Calculated results with some random noise added

Formula  Space group  System  Theory  Remark  Result
silicon  -  Ge substituting for Si and Se occupying one Si site side by side  approximate HSE06  -  depth of the +2/+1 level below the CBM 0.52 eV
monoclinic HfO2  P21/c  Ca occupying one Hf site adjacent to N occupying one O site  approximate HSE06  the host may rearrange around Ca_Hf–N_O(+4); Ca_Hf–N_O(+4) may not be converged  depth of the +4/+3 level below the CBM 5.32 eV